Surrogate-model predictions

Within surrogate r²SCAN+rVV10, P4/mmm MnPt(110) on R3c BaB2O4(11-20) (remark: this method failed a lab check: work of separation) is found to have an ideal work of separation (W_sep) of 0.86 J/m^2.

Within surrogate r²SCAN+rVV10, RuAl(110) on top of Mn5Si3-type Ti5Si3(10−10) (remark: this method has passed no lab check, and failed one on pairs that react) is found to have a separation work of 4.9 J/m^2.

a cubic Ir(110)/hexagonal TaB2(0001) stack was studied in surrogate r²SCAN+rVV10, where its ideal work of separation (W_sep) equals 6.56 J/m^2.

an orthorhombic TiGe2(010)/trigonal NiTe2(0001) stack was studied in surrogate r²SCAN+rVV10, where its ideal work of separation (W_sep) equals 0.95 J/m^2.